Estimates for ideal, clean interfaces

Calculations on Cmcm SnSe(111) grown on F-43m ZnTe(110) with ML-predicted r2SCAN+rVV10 yield an ideal work of separation of 0.37 J/m².
With ML-predicted r2SCAN+rVV10, we obtain for I4/mmm Pt2Si(112) on Pmmn Ag3Sn(100) an ideal work of separation of 2.21 J/m².
With ML-predicted r2SCAN+rVV10, we obtain for P-62m Pt2Ge(10-10) grown on F-43m BAs(110) (remark: this method failed a lab check: work of separation) an ideal work of separation of 2.25 J/m².
With ML-predicted r2SCAN+rVV10, we obtain for Sc-terminated ScB2(0001) (aluminium diboride structure) covered by La(111) (remark: this method has passed no lab check, and failed one on pairs that react) an ideal work of separation of 2.07 J/m².
Calculations on P42/mnm TaO2(101) grown on Fm-3m MgO(100) with ML-predicted r2SCAN+rVV10 (remark: this method failed a lab check: work of separation) yield an ideal work of separation of 1.13 J/m².
Calculations on P21/m MoTe2(001) grown on Pm-3m TiRu(100) with ML-predicted r2SCAN+rVV10 yield an ideal work of separation of 2.17 J/m².
With ML-predicted r2SCAN+rVV10, we obtain for P4/nmm BaHBr(001) grown on Fm-3m Rb2O(100) an ideal work of separation of 0.21 J/m².
With ML-predicted r2SCAN+rVV10, we obtain for Pm-3m BaNbO3(111) grown on Fm-3m BaF2(111) (remark: this method failed a lab check: work of separation) an ideal work of separation of 0.68 J/m².
With ML-predicted r2SCAN+rVV10, we obtain for I4/mcm Zr2Ni(211) on Fm-3m Ir(100) an ideal work of separation of 6.18 J/m².
Calculations on I41md TaAs(001) grown on Pmc21 ScAlN2(110) [wurtzite (10-10)] with ML-predicted r2SCAN+rVV10 (remark: this method failed a lab check: work of separation) yield an ideal work of separation of 2.95 J/m².
With ML-predicted r2SCAN+rVV10, we obtain for Cmcm YGe(001) grown on Pm-3m CoAl(110) an ideal work of separation of 2.59 J/m².
With ML-predicted r2SCAN+rVV10, we obtain for Fm-3m MgS(100) grown on P42/ncm AuBr(001) an ideal work of separation of 0.2 J/m².
Calculations on P-3m1 Ta2C(01-11) on P4/nmm InBi(001) with ML-predicted r2SCAN+rVV10 yield an ideal work of separation of 1.7 J/m².
Calculations on P4/mmm TiAl(110) on F-43m InP(100) with ML-predicted r2SCAN+rVV10 (remark: this method failed a lab check: work of separation) yield an ideal work of separation of 2.7 J/m².
With ML-predicted r2SCAN+rVV10, we obtain for Fm-3m ThSe(100) grown on P6/mmm LaGa2(10-12) an ideal work of separation of 1.57 J/m².
Calculations on P63/mmc Tb(0001) grown on Cmcm BaPd(111) with ML-predicted r2SCAN+rVV10 yield an ideal work of separation of 1.71 J/m².
Calculations on Fm-3m Ir(100) grown on P63/mcm Y5Si3(10-10) with ML-predicted r2SCAN+rVV10 yield an ideal work of separation of 5.51 J/m².
With ML-predicted r2SCAN+rVV10, we obtain for I4/mcm Nb5Si3(110) grown on Pm-3m SrTl(111) an ideal work of separation of 2.13 J/m².
With ML-predicted r2SCAN+rVV10, we obtain for Fd-3m LaPt2(111) grown on Pm-3m VRh3(110) an ideal work of separation of 3.67 J/m².
With ML-predicted r2SCAN+rVV10, we obtain for P-3m1 PtSe2(0001) grown on Cmmm Ta5B6(010) an ideal work of separation of 1.2 J/m².
Calculations on Pm-3m RbHgF3(100) grown on I4/mmm XeF2(101) with ML-predicted r2SCAN+rVV10 yield an ideal work of separation of 0.34 J/m².
Calculations on Pm-3m ScPt(111) grown on Fm-3m TbAs(100) with ML-predicted r2SCAN+rVV10 yield an ideal work of separation of 1.85 J/m².
With ML-predicted r2SCAN+rVV10, we obtain for F-43m CuI(111)A grown on P63mc CdS(0001)A an ideal work of separation of 0.61 J/m².
With ML-predicted r2SCAN+rVV10, we obtain for Fm-3m Co(110) grown on Pm-3m SrTiO3(110) (remark: this method failed a lab check: work of separation) an ideal work of separation of 1.29 J/m².